Surrogate-model predictions

6H SiC(0001)B on R3m MoS2(0001) was studied in ML-r2SCAN+rVV10, where its work of separation equals 0.6 J/m².
the MgB9N(0001)/Li3Sb(111) interface was studied in ML-r2SCAN+rVV10, where its work of separation equals 0.8 J/m².
the LiCoO2(0001)/Ba3MgNb2O9(0001) interface was studied in ML-r2SCAN+rVV10, where its work of separation equals 2.1 J/m².
Within ML-r2SCAN+rVV10, I-42m Ag2ZnSnS4(001) on P63mc ZnO(11-20) is found to have a work of separation of 1 J/m².
the YF3(010)/Ca4As2O(001) interface was studied in ML-r2SCAN+rVV10, where its work of separation equals 0.5 J/m².
Within ML-r2SCAN+rVV10, F-43m AlSb(110) on Pa-3 MgSe2(100) is found to have a work of separation of 0.5 J/m².
Within ML-r2SCAN+rVV10, the Ba3TiS5(001)/InAs(100) interface is found to have a work of separation of 0.9 J/m².
the TiAl3(112)/Ir2P(110) interface was studied in ML-r2SCAN+rVV10, where its work of separation equals 4 J/m².
the ZrTe(10-10)/Cu3Ge(100) interface was studied in ML-r2SCAN+rVV10, where its work of separation equals 0.8 J/m².
Within ML-r2SCAN+rVV10, Pm-3m TbZn(111) on Cmc21 Ge2ON2(100) (remark: this method failed a lab check: work of separation) is found to have a work of separation of 3.9 J/m².
Within ML-r2SCAN+rVV10, the Al(100)/TiW(111) [bcc (111)] interface is found to have a work of separation of 4 J/m².
Pt3Sn(111)/B-terminated aluminium diboride-structured HfB2(0001) was studied in ML-r2SCAN+rVV10 (remark: this method has passed no lab check, and failed one on pairs that react), where its work of separation equals 3.5 J/m².
the CoGa(111)/Os(0001) interface was studied in ML-r2SCAN+rVV10, where its work of separation equals 4.6 J/m².
the K3As(0001)/MoSe2(0001) interface was studied in ML-r2SCAN+rVV10, where its work of separation equals 0.4 J/m².
Within ML-r2SCAN+rVV10, the Cu2GeTe3(101)/CrSBr(001) interface (remark: this method failed a lab check: work of separation) is found to have a work of separation of 0.2 J/m².
the AuZn(100)/CaGa2As2(11-20) interface was studied in ML-r2SCAN+rVV10 (remark: this method failed a lab check: work of separation), where its work of separation equals 1.6 J/m².
Within ML-r2SCAN+rVV10, the Ti5Te4(110)/tetragonal ZrO2(001) interface (remark: this method failed a lab check: work of separation) is found to have a work of separation of 1 J/m².
Within ML-r2SCAN+rVV10, the CuAu(001)/Th(111) interface is found to have a work of separation of 3.3 J/m².
the Ir3Ge7(110)/KNdS2(0001) interface was studied in ML-r2SCAN+rVV10 (remark: this method failed a lab check: work of separation), where its work of separation equals 0.4 J/m².
the Mo2B(001)/AlTi4N3(0001) interface was studied in ML-r2SCAN+rVV10, where its work of separation equals 5.3 J/m².
Within ML-r2SCAN+rVV10, Pnnm FeSe2(101) on Fm-3m Rb2Te(110) is found to have a work of separation of 0.4 J/m².
Within ML-r2SCAN+rVV10, the In(101)/PrN(100) interface (remark: this method failed a lab check: work of separation) is found to have a work of separation of 0.9 J/m².
I-42m Cu2CdGeTe4(001) on Fm-3m PbS(110) was studied in ML-r2SCAN+rVV10, where its work of separation equals 0.7 J/m².
the bcc W(110)/YFeO3(100) interface was studied in ML-r2SCAN+rVV10 (remark: this method failed a lab check: work of separation), where its work of separation equals 2.6 J/m².